## RuMoSc2 (space group P4/mmm, #123)
ML-DFT-r2SCAN results
C44: 40.1 GPa

## Rb2Sr2Si3O9 (space group Pc)
ML-DFT-r2SCAN results
C44: 29.5 GPa

## ULi2Br6 (space group C2/m, #12)
ML-r2SCAN+U results
C44: 9.8 GPa

## Hf4AlB2Mg (space group P-6m2, #187)
ML-DFT-r2SCAN results
C44: 61.3 GPa

## GdTa4Si5Ir3 (space group R-3m, #166)
ML-DFT-r2SCAN results
C44: 99.4 GPa

## CuIr3Y4 (space group P4/mmm, #123)
ML-DFT-r2SCAN results
C44: 43.9 GPa

## InPTeS3 (space group P1, #1)
ML-r2SCAN+rVV10 results
C44: 19.3 GPa

## Ni9V2Hf (space group P4/mmm, #123)
ML-DFT-r2SCAN results
C44: 123.3 GPa

## TiHfSmSi2 (space group P2, #3)
ML-DFT-r2SCAN results
C44: 76.8 GPa

## Ni15P7 (space group Pnma, #62)
ML-DFT-r2SCAN results
C44: 60.7 GPa

## La2Ru2GeO (space group P4mm)
ML-DFT-r2SCAN results
C44: 29.8 GPa

## AlBa3SbTeO10 (space group P-1, #2)
ML-DFT-r2SCAN results
C44: 47.3 GPa

## GaRhOs (space group P4/nmm, #129)
ML-DFT-r2SCAN results
C44: 140.2 GPa

## Hf2Y (space group I4/mmm)
ML-DFT-r2SCAN results
C44: 55.4 GPa

## Mn3B7O13Br (space group Pm, #6)
ML-r2SCAN+U results
C44: 79.8 GPa

## BiPdSr3 (space group P21/m, #11)
ML-DFT-r2SCAN results
C44: 16.6 GPa

## Ga16Rh4Ca3 (space group I4/mmm, #139)
ML-DFT-r2SCAN results
C44: 48.7 GPa

## La3SeO9B (space group P63, #173)
ML-DFT-r2SCAN results
C44: 46.4 GPa

## (ClO2)BiF4 (space group Cc)
ML-r2SCAN+rVV10 results
C44: 13.5 GPa

## PrLi3Sb2 (space group P-3m1, #164)
ML-DFT-r2SCAN results
C44: 36.8 GPa

## MgCaBa2 (space group P4/mmm, #123)
ML-DFT-r2SCAN results
C44: 12.0 GPa

## TaCo3Ca4O12 (space group P1, #1)
ML-r2SCAN+U results
C44: 84.1 GPa

## NiGa6AlTi6Mg2Hf2 (space group R3m, #160)
ML-DFT-r2SCAN results
C44: 70.3 GPa

## FeGdSb (space group P4/nmm, #129)
ML-r2SCAN+rVV10 results
C44: 34.9 GPa

## AlCd3La2 (space group Cm, #8)
ML-DFT-r2SCAN results
C44: 34.6 GPa

## C8H11NO3P2 (space group P-1, #2)
ML-r2SCAN+rVV10 results
C44: 6.8 GPa

## V2Ti2SrO6 (space group P4/mmm, #123)
ML-r2SCAN+U results
C44: 73.8 GPa

## GaY2Ge (space group Amm2, #38)
ML-DFT-r2SCAN results
C44: 52.0 GPa

## Au3Sr6P (space group P21/c, #14)
ML-DFT-r2SCAN results
C44: 14.1 GPa

## Ga2Cr27Nb6As (space group P4/mmm, #123)
ML-DFT-r2SCAN results
C44: 85.8 GPa

## Pt5AgPd4 (space group P4/mmm, #123)
ML-DFT-r2SCAN results
C44: 71.1 GPa

## IrSr2C (space group Immm, #71)
ML-DFT-r2SCAN results
C44: 5.2 GPa